formula  method  remark  electron Schottky barrier [eV]
Fe₄N(110) (Pm-3m) on GeTe(110) (Fm-3m)  ML-r2SCAN+rVV10 with HSE06 band edges  this method failed a lab check  0.3
I4/mmm WSi2(110) on P3121 GaPO4(10-12), fit 2  ML-r2SCAN+rVV10 with HSE06 band edges  this method failed a lab check  2.4
TiH₂(112) (I4/mmm) on Mg₄Nb₂O₉(0001) (P-3c1)  ML-r2SCAN+rVV10 with HSE06 band edges  this method failed a lab check  0.8
NbN(100) (Fm-3m) on CdAs₂(110) (I4₁22)  ML-r2SCAN+rVV10 with HSE06 band edges  this method failed a lab check  0.1
Ni₃Sn₄(100) (C2/m) on BaSnO₃(100) (Pm-3m)  ML-r2SCAN+rVV10 with HSE06 band edges  this method failed a lab check  -0.2
Au(100) (Fm-3m) on Zr₃As₄(100) (I-43d)  ML-r2SCAN+rVV10 with HSE06 band edges  this method failed a lab check  0.2
PaIr₃(110) (Pm-3m) on GeSb₂Te₄(0001) (R-3m)  ML-r2SCAN+rVV10 with HSE06 band edges  this method failed a lab check  0.1
TiSi₂(111) (Fddd) on AlSb(110) (F-43m), fit 2  ML-r2SCAN+rVV10 with HSE06 band edges  this method failed a lab check  0.9